Compound  Symmetry  Method  Bulk resistivity at room temperature [uOhm cm]
Al<sub>3</sub>ZnAuCa  I4<sub>1</sub>/amd, no. 141  ML-r2SCAN  14.8